Estimates for ideal, clean interfaces

Calculations on R32 Ni3S2(21-31) on Fm-3m Al(111) with estimated r²SCAN+rVV10 yield a work of separation of 1.46 J/m².
With estimated r²SCAN+rVV10, we obtain for a NbSe₂(0001)/PbClF(001) stack (remark: this method failed a lab check: work of separation) a work of separation of 0.24 J/m².
Calculations on C2/m Ta2Te3(20-1) on P42/mnm MgF2(101) with estimated r²SCAN+rVV10 (remark: this method failed a lab check: work of separation) yield a work of separation of 0.25 J/m².
With estimated r²SCAN+rVV10, we obtain for a Nb₆C₅(110)/Y₂C(0001) stack a work of separation of 2.57 J/m².
Calculations on a Ta₂Si(101)/NiSi(001) stack with estimated r²SCAN+rVV10 yield a work of separation of 3.8 J/m².
Calculations on P4/mmm CoPt(001) on Ibam Ti6Ge5(010) with estimated r²SCAN+rVV10 yield a work of separation of 4.56 J/m².
Calculations on a LaCd(100)/hexagonal Co(101̄0) stack with estimated r²SCAN+rVV10 yield a work of separation of 3.55 J/m².
With estimated r²SCAN+rVV10, we obtain for a MnIr(110)/1T'-MoTe₂(001) stack a work of separation of 1.55 J/m².
With estimated r²SCAN+rVV10, we obtain for an YCuS₂(100)/CaWO₄(101) stack a work of separation of 0.74 J/m².
With estimated r²SCAN+rVV10, we obtain for P4/mmm SrNb4O6(001) on Fm-3m LiCl(100) (remark: this method failed a lab check: work of separation) a work of separation of 0.84 J/m².
With estimated r²SCAN+rVV10, we obtain for a Ti₂O(0001)/Ba₃V₂O₈(0001) stack (remark: this method failed a lab check: work of separation) a work of separation of 0.49 J/m².
Calculations on a TaS₃(102̄)/TiC(100) stack with estimated r²SCAN+rVV10 yield a work of separation of 0.51 J/m².
With estimated r²SCAN+rVV10, we obtain for the interface between Be(0001) and WO₃(1̄01) (remark: this method failed a lab check: a work of adhesion's change between two substrates) a work of separation of 1.25 J/m².
With estimated r²SCAN+rVV10, we obtain for a Ta₂C(011̄1)/V₃B₂(100) stack a work of separation of 5.41 J/m².
Calculations on a Pt(100)/Ta₂C(0001) stack with estimated r²SCAN+rVV10 yield a work of separation of 6.98 J/m².
Calculations on a PdSi(111)/ThN(111) stack with estimated r²SCAN+rVV10 yield a work of separation of 3.33 J/m².
With estimated r²SCAN+rVV10, we obtain for a Cr₂AlC(101̄0)/AgInS₂(101) stack (remark: this method failed a lab check: work of separation) a work of separation of 1.4 J/m².
With estimated r²SCAN+rVV10, we obtain for a Si₃Ge(110) [diamond structure (100)]/Bi₂MoO₆(100) stack a work of separation of 1.9 J/m².
With estimated r²SCAN+rVV10, we obtain for a ScB₁₂(110)/CdF₂(110) stack (remark: this method failed a lab check: work of separation) a work of separation of 2.31 J/m².
With estimated r²SCAN+rVV10, we obtain for an AuSn₄(010)/LaBi(100) stack a work of separation of 0.99 J/m².
Calculations on the interface between Nb(110) and NiSi(210) with estimated r²SCAN+rVV10 (remark: this method has passed no lab check, and failed one on pairs that react) yield a work of separation of 3.71 J/m².
With estimated r²SCAN+rVV10, we obtain for a MnPd(110)/NbAu₂(101̄0) stack a work of separation of 3.71 J/m².
With estimated r²SCAN+rVV10, we obtain for a ZrTe(101̄0)/Zr₂Ni(110) stack a work of separation of 2.1 J/m².
Calculations on P-31m Ta2N(11-2-1) on R-3m HgIn(01-12) with estimated r²SCAN+rVV10 yield a work of separation of 2.23 J/m².
With estimated r²SCAN+rVV10, we obtain for the interface between La(111) and TaB(101) (remark: this method has passed no lab check, and failed one on pairs that react) a work of separation of 2.99 J/m².
With estimated r²SCAN+rVV10, we obtain for a LaSn₃(100)/ThN(111) stack a work of separation of 2.47 J/m².
With estimated r²SCAN+rVV10, we obtain for a K₃Sb(0001)/YVO₄(110) stack a work of separation of 0.62 J/m².
Calculations on a ZrTe(101̄0)/MgSc₂S₄(100) stack with estimated r²SCAN+rVV10 (remark: this method failed a lab check: work of separation) yield a work of separation of 0.51 J/m².
With estimated r²SCAN+rVV10, we obtain for the interface between CuAu(101) and C49-structured TiSi₂(001) (remark: this method has passed no lab check, and failed one on pairs that react) a work of separation of 2.65 J/m².
With estimated r²SCAN+rVV10, we obtain for Fm-3m BaF2(110) on Pbcn BiVO4(010) a work of separation of 0.48 J/m².
With estimated r²SCAN+rVV10, we obtain for a WC(112̄0)/FeCo(110) stack a work of separation of 4.36 J/m².
With estimated r²SCAN+rVV10, we obtain for a ScVO₄(101)/Li₂S(110) stack a work of separation of 0.93 J/m².